Machine-learning estimates, not calculations

Task: estimate the ML-HSE06 result for an empty In lattice site with substitutional Fe on the In site as its nearest neighbour in bixbyite In2O3.
Answer: binding energy in the neutral charge state 0.33 eV